Properties predicted by machine learning for possibly hypothetical materials.

ML-r2SCAN+U+rVV10 predicts that Cs2RbCr2I9 (R-3m, rhombohedral) has a hole effective mass mh* of 1.11 m_0.
ML-r2SCAN on a learned potential's paths predicts that O vacancy hopping in SrO (Fm-3m, cubic) (ion charge: -2, path: the easiest) has a migration energy ΔEm of 1.65 eV.
an ML model of a dielectric-dependent hybrid + spin-orbit coupling predicts that β-Al0.25In0.25Ga1.5O3/β-Al0.5Ga1.5O3 on β-Al0.25Ga1.75O3(010) (remark: this method failed a lab check) has a conduction band discontinuity ΔEc (positive if higher in β-Al0.5Ga1.5O3) of 0.51 eV.
ML-r2SCAN+rVV10 with HSE06 band edges gives ruthenium(0001) bonded to aluminum fluoride (10−10) a barrier height ΦBn of 2.79 eV.
ML-RPBE predicts that the (100) surface of Ni3MoW2N6 (Cmcm) has a DFT (RPBE) adsorption energy for H* of -0.64 eV.
ML-evGW0 predicts that PaAlF8 (P-3, trigonal) has a predicted bandgap of 9.87 eV.
ML-HSE06 hybrid DFT predicts that N vacancy in ScSi3N5 (Pbca) (remark: further charges may be stable) has a transition level ε(0/-) measured from the VBM of 3.85 eV.
ML-r2SCAN meta-GGA gives Au2In13 (P-1, triclinic) a plasma frequency of 5.98 eV.